Values estimated by a neural network for materials that may not exist:

ML-r²SCAN run on InCoDy₃S₇ [P6₃] finished: K = 63 GPa
ML-r²SCAN run on Zr3TaC2 [R-3m] finished: K = 150 GPa
ML-r²SCAN run on W₂TaN₅ [I4mm] finished: K = 267 GPa
ML-r²SCAN run on Zn₆Cu₆Sc [Immm] finished: K = 122 GPa
ML-r²SCAN+rVV10 run on CuTl₂SbS₄ [I4̄] finished: K = 30 GPa
ML-r²SCAN+rVV10 run on AlGe₂Se [C2/m] finished: K = 34 GPa
ML-r²SCAN+rVV10 run on NbSe₂Br₂ [C2/m] finished: K = 22 GPa
ML-r²SCAN run on NbHf₂N₃ [P3̄m1] finished: K = 285 GPa